Machine-learning estimates, not calculations

Calculations on a defect pair of Si-site Al and C-site Ge (Al(Si)–Ge(C)) in 4H-silicon carbide with estimated HSE06 (remark: shallow levels aren't counted) yield an Ec − ε(+1/0) of 2.8 eV.
Calculations on a defect pair of Zr-site Nb and Zr-site Ti (Nb(Zr)–Ti(Zr)) in monoclinic zirconium dioxide (space group P21/c, No. 14) with ML-HSE06 (remark: shallow levels aren't counted) yield an ε(+2/+1) − Ev of 0.23 eV.